Estimated by a model fitted to DFT

At the estimated r2SCAN+rVV10 level, F-43m LuNiSb(110) on F-43m InAs(110) shows a separation work of 1.95 J/m².
At the estimated r2SCAN+rVV10 level, the HfC(001) (rock salt structure)–Ir(001) interface (remark: this method has passed no lab check, and failed one on pairs that react) shows an ideal work of separation (W$_{sep}$) of 4.12 J/m².
At the estimated r2SCAN+rVV10 level, Pm-3m TiRu(110) on Fm-3m PbTe(110) (remark: this method failed a lab check: work of separation) shows a separation work of 1.89 J/m².
According to estimated r2SCAN+rVV10, the Mo$_{2}$N(101) (anti-anatase structure)–Ce(111) interface (remark: this method has passed no lab check, and failed one on pairs that react) has an ideal work of separation (W$_{sep}$) of 3.71 J/m².
At the estimated r2SCAN+rVV10 level, orthorhombic HfSi$_{2}$(001) deposited on tetragonal KrF$_{2}$(112) (remark: this method failed a lab check: work of separation) shows a separation work of 3.72 J/m².
According to estimated r2SCAN+rVV10, MoSi2-type TaNi$_{2}$(110) deposited on tetragonal MnIr(112) has a separation work of 4.44 J/m².
According to estimated r2SCAN+rVV10, marcasite-type NiSb$_{2}$(010) deposited on eulytite-type Bi$_{4}$Ge$_{3}$O$_{12}$(110) (remark: this method failed a lab check: work of separation) has a separation work of 0.69 J/m².
At the estimated r2SCAN+rVV10 level, Fd-3m MgCu2(111) on P6422 TaSi2(0001) shows a separation work of 4.21 J/m².
At the estimated r2SCAN+rVV10 level, tetragonal YB$_{4}$(110) deposited on cubic YSe(100) shows a separation work of 2.1 J/m².
According to estimated r2SCAN+rVV10, I4/m Nb21S8(110) on Ccce AuSn4(001) has a separation work of 3.01 J/m².
At the estimated r2SCAN+rVV10 level, orthorhombic CaBr$_{2}$(100) deposited on hexagonal MoS$_{2}$(0001) shows a separation work of 0.16 J/m².
According to estimated r2SCAN+rVV10, cubic Mo$_{3}$Si(110) deposited on cubic Nb$_{3}$Al$_{2}$C(110) has a separation work of 4.99 J/m².